Crystal & Space group & Theory & Remark & Result \\
\hline
tetragonal Ca7Sc16Ta2Ni13 & I4/mmm & ML-r²SCAN, quasi-harmonic to first order & - & mean linear thermal expansion at 300 K by r2SCAN 11.9 10⁻⁶/K \\
CdTe0.25Se0.75/Hg0.3125Mg0.6875S0.0625Se0.125Te0.8125 heterostructure, (110) orientation, at the in-plane lattice constant of MgSe0.1875Te0.8125 & - & ML-HSE06+SOC & this method failed a lab check & hole barrier from the first layer into the second -0.04 eV \\